Please note that all values here are machine-learned estimates of the indicated method's results, not actual calculations or measurements. Some random noise has been added.

Based on ML-estimated HSE06, the binding energy (cost of moving the two defects far apart, all species neutral) for a defect pair in MgO (Fm-3m) with a single Cl atom replacing O next to Ga substituting for Mg is estimated at 0.7 eV.
The ML-estimated HSE06 prediction for the pairing energy (isolated neutral defects minus neutral pair, positive if bound) of bulk 2H-MoS2 with a vacant Mo site sitting right next to the Si_S substitutional defect is 2.3 eV.
If ML-estimated HSE06 is used for an interstitial Mo atom trapped at a vacancy left by a missing O atom in anatase TiO2, the resulting neutral complex binding energy is about 0.51 eV.
The entry for the H_Te substitutional defect in the first coordination shell of Se substituting for Te in zinc-blende ZnTe records the ML-estimated HSE06 pair binding energy (neutral charge states, negative if unbound) as 0.1 eV.
The binding energy obtained with ML-estimated HSE06 for the Sb-on-O substitution directly beside Se substituting for O in SiO2 (remark: all defects neutral) is 0.0 eV.
Method: ML-estimated HSE06; property: neutral binding energy (referenced to the two isolated neutral defects, positive if pairing is favoured); structure: the first-neighbour pair formed by a single W atom replacing Al and the Na_i defect in θ-Al2O3; value: 0.43 eV.
